Machine-learning estimates, not calculations

Formula & Space group & System & Functional & Remark & Result \\
\hline
cuprite Cu$_{2}$O & - & Br$_\text{O}$–Cl$_\text{O}$ center & ML-estimated HSE06 hybrid DFT & shallow levels aren't counted & charge-state transition level (0/2−) referenced to the VBM 1.61 eV \\
monoclinic HfO$_{2}$ & #14 & Al$_\text{Hf}$–Fe$_\text{i}$ center & ML-predicted HSE06 hybrid DFT & - & pairing energy ((Al$_\text{Hf}$–Fe$_\text{i}$)$^{-}$ from Al$_\text{Hf}^{-}$ + Fe$_\text{i}^{0}$, isolated defects minus complex) 0.66 eV \\
β-Ga$_{2}$O$_{3}$ & - & Y$_\text{Ga}$–Ga$_\text{i}$ center & surrogate HSE06 hybrid DFT & shallow levels aren't counted & charge-state transition level (3+/+) referenced to the VBM 3.61 eV \\
beta-Si$_{3}$N$_{4}$ & - & Zr$_\text{Si}$–Na$_\text{i}$ center & ML-predicted HSE06 hybrid DFT & shallow levels aren't counted & charge-state transition level (−/3−) referenced to the VBM 5.7 eV \\
diamond cubic Si & - & Mn$_\text{i}$–Si$_\text{i}$ center & ML-HSE06 hybrid DFT & shallow levels aren't counted & charge-state transition level (0/−) referenced to the VBM 1.13 eV \\
zincblende GaAs & - & Hf$_\text{Ga}$–Li$_\text{i}$ center & ML-HSE06 hybrid DFT & - & pairing energy (p-type limit, E$_{F}$ = E$_{v}$, isolated defects minus complex) -0.26 eV \\
alpha-quartz SiO$_{2}$ & - & Be$_\text{i}$–Cu$_\text{i}$ center & ML-predicted HSE06 hybrid DFT & shallow levels aren't counted & charge-state transition level (4+/3+) under the CBM 7.28 eV \\
4H-SiC & - & pair made of germanium incorporated on the silicon sublattice and vanadium incorporated on the carbon sublattice & surrogate HSE06 hybrid DFT & - & pairing energy ((Ge$_\text{Si}$–vanadium$_\text{C}$)$^{-}$ from Ge$_\text{Si}^{0}$ + vanadium$_\text{C}^{-}$, isolated defects minus complex) 0.17 eV \\